formula  space group  system  theory  remark  result
GaN with an a-B0.6Si0.4O1.24N0.31 overlayer  -  -  ML-r2SCAN with hybrid band edges  a learned potential made the glass; this method failed a lab check  conduction band offset (CBO, B0.6Si0.4O1.24N0.31 relative to GaN) 4.18 eV
BaHf0.25Ti0.75O3–SrZr0.5Ti0.5O3 heterointerface on KTa0.75Nb0.25O3(001)  -  -  an ML model of a dielectric-dependent hybrid + spin-orbit coupling  this method failed a lab check  conduction band offset E_c(SrZr0.5Ti0.5O3) − E_c(BaHf0.25Ti0.75O3) 0.93 eV
trigonal Zr2LaN3  P-3m1, #164  -  ML-r²SCAN  -  enthalpy of formation -1.81 eV per atom
P63/mmc Hf(0001) on I4/mmm Pt2Si(101)  -  -  ML-r2SCAN+rVV10  this method failed a lab check  work of separation (WoS) 4.13 J m⁻²
CoTa in contact with a-Al2O3  -  -  ML-r²SCAN  a learned potential made the glass  W_sep (unrelaxed) 2.57 J m⁻²
orthorhombic Al2SrO4  Pnma, #62  -  ML-DD-r2SCANH  -  predicted band-gap energy 7.82 eV
trigonal CuAs2O6  P-31m, #162  (10-10)-oriented surface, from the bulk band edges  ML-HSE  -  ionization potential (IP) 9.55 eV
BaIF  Pnma  at 300 K  ML-r2SCAN+rVV10  -  lattice thermal conductivity without isotope scattering 1.54 W m⁻¹ K⁻¹